Surrogate-model predictions (not calculations).

Task: estimate the ML-r2SCAN+U and HSE06 result for Ba₂FeUS₆ (Fm3̄m).
Answer: ionic permittivity 25.3